Surrogate-model predictions

With estimated r2SCAN+rVV10, we obtain for YCuO₂(112̄0) [P6₃/mmc] with a LaS(100) [Fm3̄m] overlayer (remark: this method failed a lab check: work of separation) an interface separation energy of 1.5 J m⁻².
Calculations on P63/mcm Zr5Ge3(0001) on R-3m Bi2Se3(0001) with estimated r2SCAN+rVV10 (remark: this method failed a lab check: work of separation) yield an interface separation energy of 2.5 J m⁻².
Calculations on a film of Ti(0001) on ZnTiO₃(101̄4) with estimated r2SCAN+rVV10 (remark: this method failed a lab check: a work of adhesion's change between two substrates) yield a work of interfacial separation per unit area of 3.5 J m⁻².
With estimated r2SCAN+rVV10, we obtain for BaTe₃(100) [P4̄2₁m] with a PdCu₃(111) [Pm3̄m] overlayer (remark: this method failed a lab check: work of separation) an interface separation energy of 1.6 J m⁻².
With estimated r2SCAN+rVV10, we obtain for InF₃(0001) [R3̄c] with a Ti₃AlC₂(0001) [P6₃/mmc] overlayer (remark: this method failed a lab check: work of separation) an interface separation energy of 5.2 J m⁻².
Calculations on InSiTe₃(0001) [P3̄1m] with a NaTmS₂(0001) [R3̄m] overlayer with estimated r2SCAN+rVV10 yield an interface separation energy of 0.3 J m⁻².
Calculations on In(101) on Y2SiO5(001) (X2 oxyorthosilicate structure) with estimated r2SCAN+rVV10 (remark: this method failed a lab check: a work of adhesion's change between two substrates) yield a work of interfacial separation per unit area of 0.8 J m⁻².
Calculations on a film of La(001) on WO₂(100) with estimated r2SCAN+rVV10 (remark: this method has passed no lab check, and failed one on pairs that react) yield a work of interfacial separation per unit area of 2.5 J m⁻².
With estimated r2SCAN+rVV10, we obtain for LaVO₄(010) [P2₁/c] with a RbSmO₂(101̄1) [R3̄m] overlayer an interface separation energy of 1 J m⁻².
Calculations on Ga(001) [Cmce] with a Co₂MnSi(111) [Fm3̄m] overlayer with estimated r2SCAN+rVV10 yield an interface separation energy of 3.5 J m⁻².
Calculations on Bi₄Ge₃O₁₂(110) [I4̄3d] with a TiSi(110) [Pnma] overlayer with estimated r2SCAN+rVV10 (remark: this method failed a lab check: work of separation) yield an interface separation energy of 1.9 J m⁻².
With estimated r2SCAN+rVV10, we obtain for C2/c SrAl4O7(001) on P63/mmc LiO(10-12) an interface separation energy of 1.2 J m⁻².